Estimates for ideal, clean interfaces

Q: What does ML-estimated r²SCAN+rVV10 give for tetragonal CoPt(101) deposited on cubic Ge(111) (remark: this method failed a lab check: work of separation)?
A: The work of separation is 2.45 J/m².

Q: What does ML-estimated r²SCAN+rVV10 give for tetragonal PdHg(101) deposited on monoclinic NbAs2(10-1)?
A: The work of separation is 1.48 J/m².

Q: What does ML-estimated r²SCAN+rVV10 give for Fd-3m TiW(100) [bcc (100)] on Pm-3n Mo3Si(100)?
A: The work of separation is 4.67 J/m².

Q: What does ML-estimated r²SCAN+rVV10 give for tetragonal Mo5Si3(100) deposited on B20 PdGa(100)?
A: The work of separation is 3.54 J/m².

Q: What does ML-estimated r²SCAN+rVV10 give for cubic In2O3(100) deposited on rhombohedral BaTiF6(10-10)?
A: The work of separation is 0.97 J/m².

Task: estimate the ML-estimated r²SCAN+rVV10 result for orthorhombic BaI2(101) deposited on tetragonal HfO2(100).
Answer: work of separation 0.74 J/m²

Q: What does ML-estimated r²SCAN+rVV10 give for cubic BaMoO3(100) deposited on orthorhombic Rb2Se3(010) (remark: this method failed a lab check: work of separation)?
A: The work of separation is 0.95 J/m².

Task: estimate the ML-estimated r²SCAN+rVV10 result for α-V3S(101) deposited on L12 VRh3(111).
Answer: work of separation 4.11 J/m²